Estimated by a model fitted to DFT

crystal	functional	remark	result
triclinic Te3SeO8(001) covered by fcc Cu(111)	ML-predicted r2SCAN+rVV10	this method failed a lab check: work of separation	work of interfacial separation 0.45 J/m^2
R-3m AgScO2(0001) on Fd-3m La2Zr2O7(110)	ML-predicted r2SCAN+rVV10	-	work of interfacial separation 1.49 J/m^2
cubic LuMg(100) covered by hexagonal Ru7B3(0001)	ML-predicted r2SCAN+rVV10	-	work of interfacial separation 4.45 J/m^2
orthorhombic LaYO3(001) covered by tetragonal NbAs(001)	ML-predicted r2SCAN+rVV10	this method failed a lab check: work of separation	work of interfacial separation 2.6 J/m^2
orthorhombic ScSi(010) covered by cubic ScPd3(110)	ML-predicted r2SCAN+rVV10	-	work of interfacial separation 3.89 J/m^2
Pd(111) on Si2N2O(010) (sinoite structure)	ML-predicted r2SCAN+rVV10	this method failed its lab check	work of separation (WoS) 2.13 J/m^2
cubic CsPbBr3(110) covered by C15 MgCu2(110)	ML-predicted r2SCAN+rVV10	this method failed a lab check: work of separation	work of interfacial separation 0.8 J/m^2
orthorhombic PbBr2(001) covered by trigonal Ac2O3(0001)	ML-predicted r2SCAN+rVV10	-	work of interfacial separation 0.66 J/m^2
Pm-3m KHgF3(100) on R-3c LaAlO3(10-14)	ML-predicted r2SCAN+rVV10	-	work of interfacial separation 2.47 J/m^2
orthorhombic Sr3As4(010) covered by cubic GaP(100)	ML-predicted r2SCAN+rVV10	-	work of interfacial separation 0.96 J/m^2
cubic CsPbBr3(110) covered by cubic Na2S(110)	ML-predicted r2SCAN+rVV10	-	work of interfacial separation 0.47 J/m^2
trigonal MgBe2N2(10-11) covered by fcc Au(111)	ML-predicted r2SCAN+rVV10	this method failed a lab check: work of separation	work of interfacial separation 0.86 J/m^2
cubic Li2AgSb(100) covered by cubic ZrN(100)	ML-predicted r2SCAN+rVV10	this method failed a lab check: work of separation	work of interfacial separation 1.49 J/m^2
orthorhombic CaZrO3(100) covered by orthorhombic Zr3AlN(001)	ML-predicted r2SCAN+rVV10	this method failed a lab check: work of separation	work of interfacial separation 2.01 J/m^2
Li(110) on Ca-ended CaTiO3(010) (orthorhombic perovskite structure)	ML-predicted r2SCAN+rVV10	this method failed a lab check: a work of adhesion's change between two substrates	work of separation (WoS) 1.02 J/m^2
Cmcm BaPd(010) on I41/amd HfSiO4(110)	ML-predicted r2SCAN+rVV10	this method failed a lab check: work of separation	work of interfacial separation 0.61 J/m^2
Pnma Ir2Si(100) on Pm-3m YMg(110)	ML-predicted r2SCAN+rVV10	-	work of interfacial separation 4.31 J/m^2
Pb(001)/Ta-terminated TaN(0001) (ε-TaN type)	ML-predicted r2SCAN+rVV10	this method has passed no lab check, and failed one on pairs that react	work of separation (WoS) 3.02 J/m^2
antifluorite Na2O(110) covered by trigonal Mg3Nb6O11(0001)	ML-predicted r2SCAN+rVV10	-	work of interfacial separation 1.66 J/m^2
scheelite CaWO4(001) covered by trigonal BaMg2As2(0001)	ML-predicted r2SCAN+rVV10	-	work of interfacial separation 0.88 J/m^2
C2/m Ni3Sn4(001) on Cmcm ScGe2(010)	ML-predicted r2SCAN+rVV10	-	work of interfacial separation 2.06 J/m^2
rhombohedral KErS2(10-14) covered by 1T'-MoTe2(001)	ML-predicted r2SCAN+rVV10	this method failed a lab check: work of separation	work of interfacial separation 0.32 J/m^2
Im-3m Nb(110) on Fm-3m Ir2P(110)	ML-predicted r2SCAN+rVV10	-	work of interfacial separation 4.98 J/m^2
cubic CsH(100) covered by cubic KCl(100)	ML-predicted r2SCAN+rVV10	-	work of interfacial separation 0.33 J/m^2